According to ML-r²SCAN+rVV10, Pm-3m HoRh(100)/F-43m BeTe(100) has a shortest interatomic distance across the interface of 2.20 Å.